{"formula": "NaHgAlTe3", "sg": "Cc", "xc": "ML-r²SCANh", "remark": "without LO-TO splitting", "highest zone-center phonon frequency [cm-1]": 341}
{"formula": "Bi0.5Y0.5ScO3/K0.5Na0.5Ta0.75Nb0.25O3 heterojunction, strained to SrTiO3 (001)", "xc": "an ML model of a dielectric-dependent hybrid with spin–orbit coupling", "remark": "this method failed a lab check", "hole barrier from the first layer into the second [eV]": 1.15}